| Compound | Space group | System | Functional | Result |
|---|---|---|---|---|
| Y4CaSi3O13 | P6_3 | - | ML-DFT-r2SCAN | average LTC at 300 K excluding isotope scattering, from r2SCAN Boltzmann transport calculations 1.6 W m⁻¹ K⁻¹ |
| HgLi2GeO4 | Pmn2_1 | at 300 K | ML-DFT-r2SCAN | phonon thermal conductivity of the isotopically pure crystal 3.2 W m⁻¹ K⁻¹ |
| BaBSe3 | P1 | - | ML-DFT-r2SCAN | average LTC at 300 K excluding isotope scattering, from r2SCAN Boltzmann transport calculations 0.5 W m⁻¹ K⁻¹ |
| Pb2Nb2Ta3Sr3N5O10 | P-1 | temperature: 300 | ML-DFT-r2SCAN | average LTC at 300 K excluding isotope scattering, from r2SCAN Boltzmann transport calculations 2.4 W m⁻¹ K⁻¹ |
| ordered BeSiSb0.5P1.5 | C2 | at 300 K | ML-DFT-r2SCAN | phonon thermal conductivity of the isotopically pure crystal 62 W m⁻¹ K⁻¹ |
| ordered Ba0.5Ca0.5Te | R-3m | at 300 K | ML-r²SCAN+rVV10 | phonon thermal conductivity of the isotopically pure crystal 5 W m⁻¹ K⁻¹ |
| Rh2NiMn4MgO12 | P2_1 | at 300 K | ML-r²SCAN+U | phonon thermal conductivity of the isotopically pure crystal 12 W m⁻¹ K⁻¹ |
| Cs3B12H12Cl | R-3m | at 300 K | ML-DFT-r2SCAN | phonon thermal conductivity of the isotopically pure crystal 0.9 W m⁻¹ K⁻¹ |
| FeNa3Se3 | P2_1/c | - | ML-DFT-r2SCAN | average LTC at 300 K excluding isotope scattering, from r2SCAN Boltzmann transport calculations 0.7 W m⁻¹ K⁻¹ |
| OsTiSr4O8 | Cmmm | at 300 K | ML-DFT-r2SCAN | phonon thermal conductivity of the isotopically pure crystal 4 W m⁻¹ K⁻¹ |
| Pa3Ce4Ac9O32 | Immm | at 300 K | ML-r²SCAN+U | phonon thermal conductivity of the isotopically pure crystal 3.2 W m⁻¹ K⁻¹ |
| ordered SrS0.25Se0.75 | P2/c | at 300 K | ML-r²SCAN+rVV10 | phonon thermal conductivity of the isotopically pure crystal 8 W m⁻¹ K⁻¹ |
| BiGa12YCa2O23 | P2_1/c | at 300 K | ML-DFT-r2SCAN | phonon thermal conductivity of the isotopically pure crystal 2.0 W m⁻¹ K⁻¹ |
| Rb2Ti(TaO3)6 | R-3 | at 300 K | ML-DFT-r2SCAN | phonon thermal conductivity of the isotopically pure crystal 2.4 W m⁻¹ K⁻¹ |
| Tl2TeCl6 | Fm-3m | at 300 K | ML-r²SCAN+rVV10 | phonon thermal conductivity of the isotopically pure crystal 0.4 W m⁻¹ K⁻¹ |
| ordered SrSe0.5S0.5 | P2_1 | temperature: 300 | ML-DFT-r2SCAN | average LTC at 300 K excluding isotope scattering, from r2SCAN Boltzmann transport calculations 4 W m⁻¹ K⁻¹ |
| CsRb2Au3Bi2 | R-3m | - | ML-r²SCAN+rVV10 | average LTC at 300 K excluding isotope scattering, from r2SCAN Boltzmann transport calculations 0.4 W m⁻¹ K⁻¹ |
| PtSr4As2 | I-42d | at 300 K | ML-r²SCAN+rVV10 | phonon thermal conductivity of the isotopically pure crystal 1.2 W m⁻¹ K⁻¹ |
| AgGaSiS4 | I-4 | at 300 K | ML-DFT-r2SCAN | phonon thermal conductivity of the isotopically pure crystal 2.7 W m⁻¹ K⁻¹ |
| CdBa2O3 | Immm | - | ML-DFT-r2SCAN | average LTC at 300 K excluding isotope scattering, from r2SCAN Boltzmann transport calculations 2.7 W m⁻¹ K⁻¹ |
| CuIn2AsSe2 | I-4m2 | temperature: 300 | ML-r²SCAN+rVV10 | average LTC at 300 K excluding isotope scattering, from r2SCAN Boltzmann transport calculations 7 W m⁻¹ K⁻¹ |
| ZrCu4Te4 | P-43m | temperature: 300 | ML-DFT-r2SCAN | average LTC at 300 K excluding isotope scattering, from r2SCAN Boltzmann transport calculations 4 W m⁻¹ K⁻¹ |
| AmSc2Mo2P2O14 | P42/mnm | - | ML-DFT-r2SCAN | average LTC at 300 K excluding isotope scattering, from r2SCAN Boltzmann transport calculations 4 W m⁻¹ K⁻¹ |
| KBiSbIBr10 | P42/mnm | - | ML-r²SCAN+rVV10 | average LTC at 300 K excluding isotope scattering, from r2SCAN Boltzmann transport calculations 0.27 W m⁻¹ K⁻¹ |